Estimates, from a fitted model

For each compound: ML-estimated energy of formation [eV/atom]; ML-estimated melting temperature T_m [kelvin]; ML-estimated Debye temperature θ_D [K]
Al4TlNd: -0.34 1271 304
Ag2RbSe2: -0.57 1008 157
Cs4BaN2: -0.28 680 105
HAuBr4: -0.20 340 106
Pt7Ce2: -0.87 1973 227
WIrO4: -1.56 1676 396
ZrSn3: -0.45 1323 262
RuFeO3: -1.39 1603 509
caesium ozonide (CsO3): -0.68 573 152
VCu4: 0.08 1256 339
GdNaH4: -0.52 1000 369
Mn2I2O: -1.17 1113 163
RuBe2Br7: -0.88 603 141
TiNa2O3: -2.68 1273 469
Al3Cs5F14: -3.58 889 227
NbSiS4 [I41/amd]: -0.97 1452 352
PdGeF6: -2.21 770 326
AgHfS: -0.94 1744 259
MoBr5: -0.57 505 126
LiTeF5: -2.47 584 244
CoTa2Sr3S9: -1.60 1496 266
Ho23N6: -0.79 1797 241
Pt2HfGe: -0.92 1793 218
Pt2Pd5: -0.02 1802 268
GdKBr4: -2.12 900 143
Gd2Hf0.58Zr1.42O7: -3.81 2506 487
Al6Ca9Li10IN15: -1.14 1563 574
TmNO3: -1.96 1073 328
Ga2Eu3BiO6Te3: -2.15 1547 249
gold monofluoride (AuF): -0.55 577 109
barium hydroxide bromide (Ba(OH)Br): -2.26 926 184
CoBa2F7 [#14]: -3.42 1149 270